Estimates, from a fitted model

Columns: ML-estimated modulus of rigidity [GPa]; ML-estimated formation enthalpy [eV/atom]
Sm2BaFe2O7 is 72 -2.9
Li2MgO2 is 85 -2.5
AlBa3Ge3LiMn is 24.8 -0.57
intermetallic Co0.3Ni0.7 is 84 -0.03
Br12Cl6K2ReTe3 is 6.1 -0.75
Cu1.88Mn0.74Fe0.342Ga0.038BO5 is 44.8 -1.7
Mn2SnB (manganese tin boride) is 63 -0.18
Ba3GeSb2Se8 is 16.7 -1.2